| crystal | functional | specific interfacial energy [J/m2] |
|---|---|---|
| Co2B on Ge(001) | ML-r2SCAN meta-GGA | 1.55 |
| GaN(0001̄)/YRh₂ interface | ML-r2SCAN meta-GGA | 0.97 |
| YC2 on CdZnTe2(001) | ML-r2SCAN meta-GGA | -0.53 |
| ZrCr2 on SiGe(110) | ML-r2SCAN meta-GGA | -0.20 |
| Si(100)/Pd₅B₂ interface, with segregated P | ML-r2SCAN meta-GGA | 0.10 |
| 3C-SiC(100)/ZrTe₃ interface | ML-r2SCAN meta-GGA | 1.55 |
| Sc3RuC4 on ZnO(0001) | ML-r2SCAN meta-GGA | -4.64 |
| Nb3Pb on Ge(110) | ML-r2SCAN meta-GGA | 0.40 |
| InGaAs₂(110)/Ho interface | ML-r2SCAN meta-GGA | -3.57 |
| AlAs(001)/ScPd interface | ML-r2SCAN meta-GGA | 0.28 |
| AlGaAs₂(001)/Au₅Sn interface | ML-r2SCAN meta-GGA | 0.34 |
| 3C-SiC(100)/PdCoO₂ interface | ML-r2SCAN meta-GGA | -2.79 |
| Si(111)/ZrNi₂Ga interface, with segregated Ge | ML-r2SCAN meta-GGA | -0.11 |
| ZnTe(001)/V₃B₂ interface | ML-r2SCAN meta-GGA | 1.80 |
| c-BN(001)/ScGa interface | ML-r2SCAN meta-GGA | 2.09 |
| CdZnTe₂(110)/RhSn interface | ML-r2SCAN meta-GGA | 0.87 |